Surrogate-model predictions

We ran ML-predicted hybrid DFT (HSE06) on Bi migration by the interstitial mechanism in LiTaO3 (space group R3c) (rhombohedral, charge +5) and found that its migration barrier is 3.84 eV.
We ran ML-estimated hybrid DFT (HSE06) on vacancy-assisted diffusion of substitutional lithium on aluminum sites in θ-aluminum(III) oxide (space group C2/m, no. 12) (charge state -5) and found that its migration barrier is 2.25 eV.
When Geᵢ diffusion in bixbyite yttrium sesquioxide (space group Ia3̄, no. 206) (charge state -2) is calculated with ML-DFT (r2SCAN), the migration barrier is 1.32 eV.
When N migration by the interstitial mechanism in HfO2 (space group Pca21) (polar orthorhombic, charge +3) is calculated with surrogate hybrid DFT (HSE06), the migration barrier is 0.95 eV.
We ran ML-predicted hybrid DFT (HSE06) on Gaᵢ diffusion in cuprite red copper oxide (space group Pn3̄m, no. 224) (charge state +1) and found that its migration barrier is 0.5 eV.
When S migration by the interstitial mechanism in ZnTe (space group F-43m) (zinc-blende, charge +2) is calculated with ML-hybrid DFT (HSE06), the migration barrier is 0.86 eV.
We ran ML-estimated DFT (r2SCAN) on Geᵢ diffusion in zinc-blende gallium(III) antimonide (space group F4̄3m, no. 216) (charge state -2) and found that its migration barrier is 0.88 eV.
When Nb migration by the vacancy mechanism in ZnO (space group P63mc) (wurtzite, on Zn's site, paired with a vacancy of Zn, charge -1) is calculated with ML-predicted DFT (r2SCAN), the migration barrier is 1.55 eV.